TiCoGa5 (P4/mmm); ML-DFT-r2SCAN; ratio of bulk modulus to shear modulus 2.00